Crystal, Space group, System, Theory, Result
Hf₆Pd₇Al₁₆, "Fm-3m, #225", -, ML-r²SCAN, interband ε2 (0.75 eV) 29
Ca₃FeN₃, "P6₃/m, #176", evaluated at temperature T = 300 K, ML-r²SCAN, lattice thermal conductivity 7 W/(m K)
BaGe5Te6, C2/m, -, ML-r2SCAN+rVV10 shifted to the HSE06 gap, onset of direct absorption at 1 per μm 1.2 eV
HfRh₅Ga₄, "P4/mmm, #123", -, ML-r²SCAN, absorption of a small sphere in water (700 to 1350 nm) 5.9 μm²/μm³
TlBaVSe₄, "P2₁/m, #11", -, ML-r2SCAN+rVV10 shifted to the HSE06 gap, birefringence at 589 nm 0.3
Sc₂RuIn, "P4/mmm, #123", -, ML-r²SCAN, reflectance (450 nm) 48 %
Nb6PtAl2, P-62m, -, ML-r²SCAN, states at the Fermi level 0.63 per eV per atom
Sr₃PbTi₂O₉, "P-3m1, #164", -, ML-HSE06, refractive index 2.2